# Surrogate-model predictions for real and hypothetical materials

Within ML-r2SCAN meta-GGA, Li2PrBO4 (I-42m) (remark: without LO-TO splitting) is found to have a maximum zone-center phonon frequency (no LO-TO splitting) of 900 cm⁻¹.
Within ML-r²SCANh, Zn2As5Br (C2) (remark: without LO-TO splitting) is found to have a maximum zone-center phonon frequency (no LO-TO splitting) of 281 cm⁻¹.
Within ML-r2SCAN meta-GGA, CeAlBO5 (P21/c) (remark: without LO-TO splitting) is found to have a maximum zone-center phonon frequency (no LO-TO splitting) of 1072 cm⁻¹.
MgZnY4Si2N8 (P-4) was studied in ML-r²SCANh (remark: without LO-TO splitting), where its maximum zone-center phonon frequency (no LO-TO splitting) equals 895 cm⁻¹.
TiCoRhGa (F-43m) was studied in ML-r2SCAN meta-GGA (remark: without LO-TO splitting), where its maximum zone-center phonon frequency (no LO-TO splitting) equals 261 cm⁻¹.
Fe3AcO6 (Pnma) was studied in ML-r²SCAN+U (remark: without LO-TO splitting), where its maximum zone-center phonon frequency (no LO-TO splitting) equals 683 cm⁻¹.
Within ML-r²SCAN+rVV10, GaSiSe3 (P-31m) (remark: without LO-TO splitting) is found to have a maximum zone-center phonon frequency (no LO-TO splitting) of 532 cm⁻¹.
Within ML-r2SCAN meta-GGA, Tl2Ca2Te3 (R-3m) (remark: without LO-TO splitting) is found to have a maximum zone-center phonon frequency (no LO-TO splitting) of 190 cm⁻¹.
Cs4CaBa3F12 (R-3m) was studied in ML-r2SCAN meta-GGA (remark: without LO-TO splitting), where its maximum zone-center phonon frequency (no LO-TO splitting) equals 409 cm⁻¹.
Na2Cr2NiO5 (C2/m) was studied in ML-r²SCAN+U (remark: without LO-TO splitting), where its maximum zone-center phonon frequency (no LO-TO splitting) equals 598 cm⁻¹.
spinel MgCo2O4 was studied in ML-r2SCAN meta-GGA (remark: without LO-TO splitting), where its maximum zone-center phonon frequency (no LO-TO splitting) equals 703 cm⁻¹.
Within ML-r²SCAN+rVV10, BGeAsS (P3m1) (remark: without LO-TO splitting) is found to have a maximum zone-center phonon frequency (no LO-TO splitting) of 778 cm⁻¹.
Within ML-r2SCAN meta-GGA, double perovskite Sr2EuSbO6 (remark: without LO-TO splitting) is found to have a maximum zone-center phonon frequency (no LO-TO splitting) of 699 cm⁻¹.
Ca3Zr2O7 (Pbcn) was studied in ML-r2SCAN meta-GGA (remark: without LO-TO splitting), where its maximum zone-center phonon frequency (no LO-TO splitting) equals 751 cm⁻¹.
Ag24BiO4(PO4)7 (I23) was studied in ML-r2SCAN meta-GGA (remark: without LO-TO splitting), where its maximum zone-center phonon frequency (no LO-TO splitting) equals 1041 cm⁻¹.
Within ML-r²SCAN+rVV10, SrCa4O5 (C2/m) (remark: without LO-TO splitting) is found to have a maximum zone-center phonon frequency (no LO-TO splitting) of 490 cm⁻¹.
Within ML-r²SCAN+U, Ag3CoO7 (Ama2) (remark: without LO-TO splitting) is found to have a maximum zone-center phonon frequency (no LO-TO splitting) of 698 cm⁻¹.
Sr4PtTi3O12 (P4/mnc) was studied in ML-r2SCAN meta-GGA (remark: without LO-TO splitting), where its maximum zone-center phonon frequency (no LO-TO splitting) equals 855 cm⁻¹.
NaKNi(PO4)F (P212121) was studied in ML-r²SCAN+U (remark: without LO-TO splitting), where its maximum zone-center phonon frequency (no LO-TO splitting) equals 1123 cm⁻¹.
Within ML-r²SCAN+U, Cr3(P2O7)2 (P-1) (remark: without LO-TO splitting) is found to have a maximum zone-center phonon frequency (no LO-TO splitting) of 1271 cm⁻¹.
Within ML-r²SCAN+U, ZnHf2O5 (Cmc21) (remark: without LO-TO splitting) is found to have a maximum zone-center phonon frequency (no LO-TO splitting) of 777 cm⁻¹.
LiTa3Si2O12 (P21) was studied in ML-r²SCANh (remark: without LO-TO splitting), where its maximum zone-center phonon frequency (no LO-TO splitting) equals 1126 cm⁻¹.
Within ML-r2SCAN meta-GGA, K2BaNpF8 (I-4m2) (remark: without LO-TO splitting) is found to have a maximum zone-center phonon frequency (no LO-TO splitting) of 450 cm⁻¹.
Bi2Po2O7 (Fd-3m) was studied in ML-HSE06 hybrid DFT (remark: without LO-TO splitting), where its maximum zone-center phonon frequency (no LO-TO splitting) equals 617 cm⁻¹.